Estimated by a model fitted to DFT

surrogate r2SCAN+rVV10 predicts that a GdTaO4(001)/CdO(100) junction has a separation work of 1.03 J m-2.
surrogate r2SCAN+rVV10 predicts that Cmcm HfGe2(001) on Cmcm ZrGe2(001) has a separation work of 2.98 J m-2.
surrogate r2SCAN+rVV10 predicts that a Nb2GaC(0001)/Ag2MoO4(111) junction (remark: this method failed a lab check: work of separation) has a separation work of 2.31 J m-2.
surrogate r2SCAN+rVV10 predicts that Al(001) bonded to WO3(−101) (remark: this method failed a lab check: a work of adhesion's change between two substrates) has an ideal work of separation (W_sep) of 1.19 J m-2.